These calculated values have been blurred a little, so none is exact.

The approximate r2SCAN+rVV10 data give the work of separation (WoS) for a hexagonal NbN (10-10)/PbS (100) junction (remark: this method failed a lab check: work of separation) as about 1.4 J/m².
System: the In0.375Ga0.625As–GaAs0.5625Sb0.4375 heterointerface, coherently strained to (001)-oriented GaAs0.5625Sb0.4375; functional: approximate HSE06+SOC; valence band offset E_v(In0.375Ga0.625As) − E_v(GaAs0.5625Sb0.4375): about -0.30 eV.
Based on approximate DFT (r2SCAN), the solute-vacancy binding energy (positive = attractive) for Re migration by the vacancy mechanism in Rh (Fm-3m, fcc, on Rh's site, paired with a vacancy of Rh) is estimated at -0.01 eV.
Approximate hybrid DFT (HSE06) | F on O's site next to a vacancy of Si in HfSiO4 (I41/amd) (remark: F_O–v_Si(+1) can rearrange into a lower defect; the host may rearrange around F_O–v_Si(+1); the host may rearrange around F_O–v_Si(0); F_O–v_Si can rearrange into a lower defect) | (+/0) donor level above the valence band | 2.3 eV
What does approximate DFT (r2SCAN) give for the E_b (energy cost of separating the pair) for S_O^{×} + Li_i^{•} -> (S_O–Li_i)^{•} of the Li-S pair (Li_i–S_O) in m-hafnium oxide (remark: a level of S_O–Li_i may be missing)? about -0.08 eV.
Entry for the SrTiO3–K0.5Na0.5Ta0.25Nb0.75O3 heterointerface, coherently strained to (001)-oriented Sr0.5Pb0.5TiO3 (remark: this method failed a lab check: barrier for electrons): approximate dielectric-dependent hybrid+SOC conduction band offset E_c(K0.5Na0.5Ta0.25Nb0.75O3) − E_c(SrTiO3) = -0.51 eV.
For W-vacancy-assisted migration of W-site Co in W (tungsten), the solute-vacancy binding energy (positive = attractive) at the approximate DFT (r2SCAN) level of theory is about 0.11 eV.
For the valence band offset E_v(In0.625Al0.375As) − E_v(In0.5625Al0.4375As0.75Sb0.25) of the In0.625Al0.375As–In0.5625Al0.4375As0.75Sb0.25 heterointerface, coherently strained to (001)-oriented In0.5Ga0.5As, approximate HSE06+SOC yields -0.40 eV.
For Au5Sn on AlN (000-1) (remark: this method failed its lab check), we find the approximate r2SCAN with HSE06 band edges p-type Schottky barrier height to be 2.1 eV.
For the valence band offset E_v(CdCN2) − E_v(CaSnF6) of the CdCN2 (01-12)/CaSnF6 (01-12) interface, approximate r2SCAN+rVV10 with HSE06 band edges yields 5.25 eV.
The E_b (energy cost of separating the pair) for neutral pair from neutral constituents obtained with approximate hybrid DFT (HSE06) for Nb on Mo's site next to a vacancy of S in 2H-MoS2 (P63/mmc) is about 0.21 eV.
Density functional theory with approximate r2SCAN (VASP, relaxed) puts the ΔE_seg (bulk reference) for P substituting for Si in plane 5 (site 1, 4 Si neighbors) at the a-Ti0.33Si0.67/Si interface, sample 1 at -0.33 eV.
